Within ML-DFT (r2SCAN), amorphous Sr44N56 (remark: a learned potential made the glass) is found to have a ⟨CN⟩ of 8.3.
Within ML-r²SCAN+rVV10, a-B13C35N32H20 (at.%, density 2.766 g/cm³) (remark: a learned potential made the glass; the potential biases the coordination) is found to have a ⟨CN⟩ of 3.3.
Within ML-r²SCAN+rVV10, a-Si47Sb6Te47 (remark: a learned potential made the glass) is found to have a ⟨CN⟩ of 2.9.
a-Ge40Sb23Se37 was studied in ML-r²SCAN+rVV10 (remark: a learned potential made the glass), where its ⟨CN⟩ equals 3.1.
a-Ta48Ge39S13 was studied in ML-r²SCAN+rVV10 (remark: a learned potential made the glass), where its ⟨CN⟩ equals 9.3.
Within ML-DFT (r2SCAN), amorphous Co81Al7P12 alloy (remark: a learned potential made the glass) is found to have a ⟨CN⟩ of 12.3.
amorphous Si78H17N5 at 1.800 g/cm³ was studied in ML-r²SCAN+rVV10 (remark: a learned potential made the glass; the potential biases the coordination), where its ⟨CN⟩ equals 3.8.
a-Ta41N37H22 (density 2.229 g/cm³) was studied in ML-r²SCAN+rVV10 (remark: a learned potential made the glass; the potential biases the coordination), where its ⟨CN⟩ equals 4.8.
amorphous Ni68B25W7 was studied in ML-DFT (r2SCAN) (remark: a learned potential made the glass), where its ⟨CN⟩ equals 11.8.
Within ML-r²SCAN+rVV10, a-In28Hf15Se57 (remark: a learned potential made the glass) is found to have a ⟨CN⟩ of 4.3.
Within ML-DFT (r2SCAN), amorphous Co34Fe54B12 (remark: a learned potential made the glass) is found to have a ⟨CN⟩ of 12.4.
a-Pd40Si16C16H28 (density 2.212 g/cm³) was studied in ML-r²SCAN+rVV10 (remark: a learned potential made the glass; the potential biases the coordination), where its ⟨CN⟩ equals 5.0.